- Co (0001) on a Mg-terminated MgB₂ (0001) (aluminium diboride type) substrate: ML-r²SCAN+rVV10 (remark: this method failed a lab check) work of separation 3.25 J/m²
- ScAl₃ (111) on CdCl₂ (0001): ML-r²SCAN+rVV10 (remark: this method failed a lab check) work of separation 0.26 J/m²
- As₃Cs₆InPo₂ (space group C222₁, orthorhombic): ML-r²SCAN electronic dielectric constant 5.38
- TaMnFeSn (space group F-43m): ML-r²SCAN bulk modulus B_0 142 GPa
- GaP₀.₃₇₅Sb₀.₆₂₅/Al₀.₂₅Ga₀.₇₅As₀.₃₇₅P₀.₆₂₅ heterojunction, pseudomorphic on CdSe(110): ML-HSE06 with spin–orbit coupling (remark: this method failed a lab check) conduction band discontinuity ΔE_c (positive if higher in Al₀.₂₅Ga₀.₇₅As₀.₃₇₅P₀.₆₂₅) -0.18 eV
- Bi₂In₂La₂OSn₂ (space group C2/m, monoclinic): ML-r²SCAN+rVV10 plasma energy ħω_p 3.62 eV
- CaNaPt₄ (space group P3̄1m, trigonal): ML-r²SCAN plasma energy ħω_p 4.12 eV
- cobalt orthogermanate (space group Pnma, orthorhombic), Co vacancy (Vac_Co) diffusion, ion charge: 2, path: the easiest: ML-r²SCAN+U on a learned potential's paths migration energy barrier 0.71 eV